Surrogate-model predictions

Fe(110) [Im-3m] deposited on Ni3N(0001) [P6_322] by ML-r2SCAN+rVV10 → work of separation (WoS) 4.9 J m⁻²
FeAs2(010) [Pnnm] deposited on SrGeTeO6(11-20) [P312] by ML-r2SCAN+rVV10 → work of separation (WoS) 1.5 J m⁻²
TlCl(100) [Pm-3m] deposited on MoO3(100) [Pnma] by ML-r2SCAN+rVV10 → work of separation (WoS) 0.2 J m⁻²
MoB2(10-14) [R-3m] deposited on Co2Si(001) [Pnma] by ML-r2SCAN+rVV10 → work of separation (WoS) 4 J m⁻²
MgS(100) [Fm-3m] deposited on TlCl(110) [Pm-3m] by ML-r2SCAN+rVV10 → work of separation (WoS) 0.5 J m⁻²
Imma BaPbO3(121) on Pnma SrZrO3(010) by ML-r2SCAN+rVV10 → work of separation (WoS) 1.4 J m⁻²
Cmcm Pd3S(001) on Pm-3m Sc3InN(100) by ML-r2SCAN+rVV10 → work of separation (WoS) 3.4 J m⁻²
BaTiO3(100) [P4mm] deposited on MgSb2O6(100) [P4_2/mnm] by ML-r2SCAN+rVV10 → work of separation (WoS) 0.8 J m⁻²
Pd(111) [Fm-3m] deposited on CuBSe2(103) [I-42d] by ML-r2SCAN+rVV10 (remark: this method failed a lab check: work of separation) → work of separation (WoS) 1.6 J m⁻²
P6/mmm ScB2(0001) on Cmcm TlI(111) by ML-r2SCAN+rVV10 (remark: this method failed a lab check: work of separation) → work of separation (WoS) 1.3 J m⁻²
CaGe2O5(100) [P-1] deposited on CdSe(11-20) [P6_3mc] by ML-r2SCAN+rVV10 → work of separation (WoS) 0.4 J m⁻²
I4/mcm Ni2B(110) on I41/amd Sn(110) by ML-r2SCAN+rVV10 → work of separation (WoS) 3.4 J m⁻²
Ag2MoO4(110) [Fd-3m] deposited on MgF2(110) [P4_2/mnm] by ML-r2SCAN+rVV10 → work of separation (WoS) 0.6 J m⁻²
LaTe(100) [Fm-3m] deposited on MgCl2(0001) [P-3m1] by ML-r2SCAN+rVV10 (remark: this method failed a lab check: work of separation) → work of separation (WoS) 0.2 J m⁻²
PtSn2(110) [Fm-3m] deposited on La(111) [Fm-3m] by ML-r2SCAN+rVV10 → work of separation (WoS) 2.4 J m⁻²
Pnma CaZrO3(100) on Pnma YScO3(001) by ML-r2SCAN+rVV10 → work of separation (WoS) 3.2 J m⁻²